Surrogate-model predictions

orthorhombic TiB(101)/orthorhombic InS(010) | ML-estimated r2SCAN+rVV10 (remark: this method failed a lab check: work of separation) | interface separation energy 3.72 J/m^2
hexagonal Ru(0001)/orthorhombic PtSi(011) | ML-estimated r2SCAN+rVV10 | interface separation energy 3.71 J/m^2
hexagonal Mg(0001)/cubic BaO(100) | ML-estimated r2SCAN+rVV10 (remark: this method failed a lab check: work of separation) | interface separation energy 0.63 J/m^2
hexagonal Pt2Ge(10-11)/tetragonal NbRu(111) | ML-estimated r2SCAN+rVV10 | interface separation energy 4.32 J/m^2
P4/mmm FePt(100) on F-43m AlP(110) | ML-estimated r2SCAN+rVV10 (remark: this method failed a lab check: work of separation) | interface separation energy 2.42 J/m^2
Cmcm HfGe2(010) on Pm-3m ThRh3(110) | ML-estimated r2SCAN+rVV10 | interface separation energy 4.17 J/m^2
orthorhombic CaMnO3(010)/rhombohedral Ga2O3(01-12) | ML-estimated r2SCAN+rVV10 | interface separation energy 2.86 J/m^2
V(110)/Hf-terminated aluminium diboride-structured HfB2(0001) stack | ML-estimated r2SCAN+rVV10 (remark: this method has passed no lab check, and failed one on pairs that react) | work of interfacial separation per unit area 4.74 J/m^2